{"formula": "amorphous Al₁₈.₉Si₁₁.₃Ca₃.₈Ge₃.₈O₆₂.₃", "xc": "ML-r2SCAN+rVV10", "remark": "a learned potential made the glass", "formation energy [eV/atom]": -2.98}
{"formula": "amorphous Si:H (48 at.% H, density 1.605 g/cm³)", "xc": "ML-r2SCAN+rVV10", "remark": "a learned potential made the glass", "formation energy [eV/atom]": 0.15}
{"formula": "amorphous cobalt-silver-tantalum-chromium (45 at.% Co, 31 at.% Ag, 12 at.% Ta and 12 at.% Cr)", "xc": "ML-DFT (r2SCAN)", "remark": "a learned potential made the glass", "formation energy [eV/atom]": 0.30}
{"formula": "amorphous Ti66B19C8Mo7", "xc": "ML-DFT (r2SCAN)", "remark": "a learned potential made the glass", "formation energy [eV/atom]": -0.24}
{"formula": "amorphous Ta₁₉.₃Si₈.₄Ge₂.₄O₆₉.₉", "xc": "ML-r2SCAN+rVV10", "remark": "a learned potential made the glass", "formation energy [eV/atom]": -2.91}
{"formula": "amorphous Ti₁₈Zr₁₅.₃O₆₆.₇", "xc": "ML-r2SCAN+rVV10", "remark": "a learned potential made the glass", "formation energy [eV/atom]": -3.48}
{"formula": "amorphous Ga₂₀.₂Ge₉.₉Si₆.₆O₆₃.₃", "xc": "ML-r2SCAN+rVV10", "remark": "a learned potential made the glass", "formation energy [eV/atom]": -2.07}
{"formula": "amorphous Al₃₀.₃Ti₈.₁O₆₁.₆", "xc": "ML-r2SCAN+rVV10", "remark": "a learned potential made the glass", "formation energy [eV/atom]": -3.25}